ML estimates for known or invented materials (not first-principles results)

| formula | symmetry | system | theory | isochoric heat capacity per unit volume [MJ/(m³ K)] |
|---|---|---|---|---|
| BaNaSn2HgF15 | C2/m, #12 | calculated at 300 K | ML-DFT-r2SCAN | 2.33 |
| AlAs2O6 | P63 | at 300 K | ML-r2SCAN+rVV10 | 2.24 |
| Na2CuSb | Cmcm, #63 | calculated at 300 K | ML-r2SCAN+rVV10 | 1.67 |
| AgZnInS3 | Cm, #8 | calculated at 300 K | ML-r2SCAN+rVV10 | 1.69 |